The following values are all machine-learning estimates of the named functional's results, rather than calculations or measurements. Some random noise has been added.

Question: For the nearest-neighbour pair of substitutional F on the O site and one H atom in place of a host O atom in HfO2 (Pca21) (remark: all defects neutral), what is the defect-pair binding energy in ML-HSE06? Answer: about 2.94 eV.
The solute segregation energy (energy with the dopant at its preferred interface site less that with it in the semiconductor) that ML-r2SCAN assigns to substitutional As on the Ge site at the Ge(110) face beneath a layer of Ru (remark: an idealized interface) is about -1.0 eV.
Question: For the nearest-neighbour configuration of As occupying one Cu site and C on the Cu sublattice in Cu2O, what is the neutral complex binding energy in ML-HSE06? Answer: 0.35 eV.
For Se occupying one Si site placed at the Bi-on-Si(111) interface (remark: an idealized interface), we find the ML-r2SCAN best-site segregation energy (interface minus semiconductor interior) to be -1.8 eV.
According to ML-HSE06, the binding energy (energy released when two neutral defects form a neutral pair) for β-Ga2O3 with the Mn interstitial sitting right next to the Ta-on-Ga substitution equals -0.3 eV.
The interface segregation energy (lowest-energy interface site minus semiconductor bulk site) for one As atom in place of a host Ge atom at the interface of Mo3Si (A15) on Ge(001) (remark: an idealized interface), according to ML-r2SCAN, is -1.3 eV.
